Zr3AgMo2O2 (P-3) by ML-r2SCAN meta-GGA => free-carrier plasma frequency 2.87 eV
Ti2WAl (No. 225) by ML-r2SCAN meta-GGA => free-carrier plasma frequency 3.91 eV
Yb3LuCu3Ge5 (No. 191) by ML-r2SCAN meta-GGA => free-carrier plasma frequency 2.60 eV
Mg3Al2Rh9Pb6 (No. 167) by ML-r2SCAN meta-GGA => free-carrier plasma frequency 2.99 eV
La2Co3Zn (Fmmm) by ML-r2SCAN meta-GGA => free-carrier plasma frequency 2.07 eV
Ca5CuAs2Rh7 (No. 74) by ML-r2SCAN meta-GGA => free-carrier plasma frequency 3.25 eV
Na2Co2F7 (No. 141) by ML-r2SCAN+U => free-carrier plasma frequency 0.82 eV
ScNiCuAl (F-43m) by ML-r2SCAN meta-GGA => free-carrier plasma frequency 5.14 eV
Zn4Ga3Co4Si9 (No. 38) by ML-r2SCAN meta-GGA => free-carrier plasma frequency 3.36 eV
Sr2Pd6ZnB (No. 166) by ML-r2SCAN meta-GGA => free-carrier plasma frequency 3.28 eV
SrMgAg4Sn2 (No. 166) by ML-r2SCAN meta-GGA => free-carrier plasma frequency 4.59 eV
MgMoMn2Ge2 (No. 99) by ML-r2SCAN meta-GGA => free-carrier plasma frequency 2.21 eV
Pd25Ge9 (No. 147) by an ML model of the bands' velocities (r2SCAN, with PBEsol's spin-orbit correction) => plasma energy ħω_p (r2SCAN) 2.68 eV
Ga2Pt6AlP (No. 166) by ML-r2SCAN meta-GGA => free-carrier plasma frequency 3.93 eV
Li10Zr3In3Cu3H7Rh5 (No. 2) by ML-r2SCAN meta-GGA => free-carrier plasma frequency 2.78 eV
VNi3Cu2 (No. 65) by ML-r2SCAN meta-GGA => free-carrier plasma frequency 3.24 eV
Sr3Ti2Ga4Ag6 (No. 47) by ML-r2SCAN meta-GGA => free-carrier plasma frequency 2.67 eV
Sr6N2OF3 (No. 181) by ML-r2SCAN meta-GGA => free-carrier plasma frequency 1.77 eV
Na5Al2O6 (No. 162) by ML-r2SCAN meta-GGA => free-carrier plasma frequency 1.00 eV
Nb2In15Cu3Ag2 (No. 187) by ML-r2SCAN meta-GGA => free-carrier plasma frequency 3.84 eV
SrCrCo (R-3m) by ML-r2SCAN meta-GGA => free-carrier plasma frequency 2.36 eV
Sr2LaRh4Sn3 (No. 115) by ML-r2SCAN meta-GGA => free-carrier plasma frequency 2.79 eV
Rh3Al5 (No. 65) by ML-r2SCAN meta-GGA => free-carrier plasma frequency 4.52 eV
SrScInSb2 (No. 129) by ML-r2SCAN+rVV10 => free-carrier plasma frequency 3.13 eV
ZnCrSi3Pd (No. 26) by ML-r2SCAN meta-GGA => free-carrier plasma frequency 2.68 eV
Sc3Al6GaCo9 (No. 70) by ML-r2SCAN meta-GGA => free-carrier plasma frequency 2.35 eV
Ag2MoS6 (No. 12) by ML-r2SCAN+rVV10 => free-carrier plasma frequency 0.74 eV
ZrIn4Mo (No. 12) by ML-r2SCAN meta-GGA => free-carrier plasma frequency 3.41 eV
LaCo2ScGa4 (No. 166) by ML-r2SCAN meta-GGA => free-carrier plasma frequency 2.57 eV
Ni5Mg3 (No. 193) by ML-r2SCAN meta-GGA => free-carrier plasma frequency 3.43 eV
ZrGe2Ni (No. 63) by ML-r2SCAN meta-GGA => free-carrier plasma frequency 3.39 eV
MgZr3Rh4 (No. 65) by ML-r2SCAN meta-GGA => free-carrier plasma frequency 4.52 eV